Machine-learning estimates, not calculations

ML-estimated HSE06 predicts that B on Si's site next to Fe on Si's site in 3C-SiC (F-43m) (remark: shallow levels aren't counted) has a transition level above valence band (0/-1) of 1 eV.

surrogate HSE06 predicts that Mo_{Hf}-C_{i} in baddeleyite-type HfO2 (remark: shallow levels aren't counted) has a transition level above valence band (+1/0) of 3.11 eV.

surrogate HSE06 gives Cd_{In}-Mg_{In} in GaInO4Zn (No. 10) (ordered alloy structure) (remark: shallow levels aren't counted) a transition level above valence band (0/-1) of 0.64 eV.

ML-estimated HSE06 predicts that interstitial Fe next to interstitial Na in diamond cubic Si (Fd-3m) (remark: shallow levels aren't counted) has a transition level above valence band (+2/+1) of 0.33 eV.

ML-estimated HSE06 predicts that N_{O}-Ta_{Y} in cubic O3Y2 (remark: shallow levels aren't counted) has a transition level above valence band (+2/+1) of 1.46 eV.

ML-estimated HSE06 gives Cl_{O}-Cu_{i} in argutite (GeO2) (remark: shallow levels aren't counted) a transition level above valence band (+3/+2) of 1.35 eV.

ML-predicted HSE06 gives B_{Si}-N_{i} in zircon-type O4SiZr (remark: shallow levels aren't counted) a transition level above valence band (-1/-2) of 3.87 eV.

ML-estimated HSE06 predicts that v_{O}-F_{i} in monoclinic O2Zr (remark: shallow levels aren't counted) has a transition level above valence band (+1/0) of 4.18 eV.

ML-HSE06 gives Cl_{O}-N_{O} in anatase O2Ti (remark: shallow levels aren't counted) a transition level above valence band (+8/+6) of 1.26 eV.

ML-predicted HSE06 gives La on Ga's site next to interstitial Ni in β-Ga2O3 (C2/m) (remark: shallow levels aren't counted) a transition level above valence band (+1/0) of 3.23 eV.

ML-HSE06 gives Ga on Mo's site next to Zr on Mo's site in 2H-MoS2 (P63/mmc) (remark: shallow levels aren't counted) a transition level above valence band (-3/-4) of 1.31 eV.

ML-predicted HSE06 predicts that Be_{Mg}-P_{O} in B1 MgO (remark: shallow levels aren't counted) has a transition level above valence band (+5/+3) of 0.62 eV.

surrogate HSE06 gives Sc_{W}-Sr_{W} in 2H-Se2W (No. 194) (remark: shallow levels aren't counted) a transition level above valence band (+1/0) of 0.19 eV.

ML-estimated HSE06 gives Ta_{Sn}-Fe_{i} in rutile O2Sn (No. 136) (remark: shallow levels aren't counted) a transition level above valence band (+3/+2) of 1.58 eV.

estimated HSE06 gives Sc on Al's site next to interstitial K in wurtzite AlN (P63mc) (remark: shallow levels aren't counted) a transition level above valence band (+1/-1) of 5.24 eV.

ML-HSE06 gives As_{Ge}-P_{Si} in zincblende GeSi (ordered alloy structure) (remark: shallow levels aren't counted) a transition level above valence band (+1/0) of 0.61 eV.